Estimated by a model fitted to DFT

Calculations on tetragonal barium titanate (100)/tetragonal silver aluminum sulfide (101) with estimated r²SCAN+rVV10 yield a work of separation of 1.4 J/m^2. With estimated r²SCAN+rVV10, we obtain for the CuAu(101)/cubic perovskite-type potassium magnesium fluoride (110) interface (remark: this method failed a lab check: a work of adhesion's change between two substrates) a work of separation of 0.5 J/m^2. With estimated r²SCAN+rVV10, we obtain for cubic scandium arsenide (100)/trigonal Ce2N2Se(01-11) (remark: this method failed a lab check: work of separation) a work of separation of 1.5 J/m^2. With estimated r²SCAN+rVV10, we obtain for orthorhombic cobalt monoboride (001)/rhombohedral MgAl2Se4(0001) (remark: this method failed a lab check: work of separation) a work of separation of 0.5 J/m^2. Calculations on monoclinic Pd7Se2(10-1)/orthorhombic strontium carbonate (101) with estimated r²SCAN+rVV10 (remark: this method failed a lab check: work of separation) yield a work of separation of 0.8 J/m^2. Calculations on delafossite PtCoO2(11-20)/β-BeO2H2(001) with estimated r²SCAN+rVV10 (remark: this method failed a lab check: work of separation) yield a work of separation of 0.7 J/m^2. Calculations on B20 PdGa(110)/orthorhombic antiperovskite Ca3AsN(100) with estimated r²SCAN+rVV10 (remark: this method failed a lab check: work of separation) yield a work of separation of 2.3 J/m^2. With estimated r²SCAN+rVV10, we obtain for the calcium(001)/ilmenite-type magnesium titanate (10−14) interface (remark: this method failed a lab check: a work of adhesion's change between two substrates) a work of separation of 1.4 J/m^2. Calculations on Ce(111) on Si3N4(10−10) (β-silicon nitride structure) with estimated r²SCAN+rVV10 (remark: this method failed its lab check) yield a work of separation of 2.5 J/m^2. Calculations on hexagonal niobium disilicide (0001)/orthorhombic calcium chloride (010) with estimated r²SCAN+rVV10 (remark: this method failed a lab check: work of separation) yield a work of separation of 0.8 J/m^2. With estimated r²SCAN+rVV10, we obtain for cubic TiW(100) [bcc (100)]/monoclinic Pt3Si(110) a work of separation of 5 J/m^2. Calculations on hexagonal niobium nitride (10-11)/orthorhombic bismuth indate (100) with estimated r²SCAN+rVV10 (remark: this method failed a lab check: work of separation) yield a work of separation of 3.1 J/m^2. With estimated r²SCAN+rVV10, we obtain for pyrite-type copper disulfide (100)/trigonal silver subfluoride (10-10) a work of separation of 0.9 J/m^2. With estimated r²SCAN+rVV10, we obtain for orthorhombic ZrGeTe4(010)/cubic gallium arsenide (110) a work of separation of 0.3 J/m^2. With estimated r²SCAN+rVV10, we obtain for rhombohedral PdCoO2(01-15)/orthorhombic hafnium disilicide (021) a work of separation of 3.3 J/m^2. Calculations on orthorhombic platinum digermanide (110)/post-perovskite CaPtO3(110) with estimated r²SCAN+rVV10 (remark: this method failed a lab check: work of separation) yield a work of separation of 2.5 J/m^2. With estimated r²SCAN+rVV10, we obtain for Mo(110) on Si3N4(10−10) (β-silicon nitride structure) (remark: this method failed its lab check) a work of separation of 3.3 J/m^2. Calculations on rutile iridium oxide (101)/cubic hafnium nitride (100) with estimated r²SCAN+rVV10 yield a work of separation of 4.5 J/m^2. With estimated r²SCAN+rVV10, we obtain for L12 ThRh3(111)/hexagonal zirconium(0001) a work of separation of 4.4 J/m^2. With estimated r²SCAN+rVV10, we obtain for the lead(001)/silica(110) (rutile type) interface (remark: this method failed a lab check: a work of adhesion's change between two substrates) a work of separation of 0.5 J/m^2. Calculations on the strontium(111)/cubic perovskite-type potassium magnesium fluoride (110) interface with estimated r²SCAN+rVV10 (remark: this method failed a lab check: a work of adhesion's change between two substrates) yield a work of separation of 0.5 J/m^2. With estimated r²SCAN+rVV10, we obtain for R-3m YOF(0001) on P3121 Se(10-10) a work of separation of 0.3 J/m^2. Calculations on Bi(0001) on ZrO2-ended BaZrO3(001) (cubic perovskite structure) with estimated r²SCAN+rVV10 (remark: this method failed a lab check: a work of adhesion's change between two substrates) yield a work of separation of 0.4 J/m^2. With estimated r²SCAN+rVV10, we obtain for orthorhombic Pd3S(110)/cubic germanium(110) (remark: this method failed a lab check: work of separation) a work of separation of 2.9 J/m^2.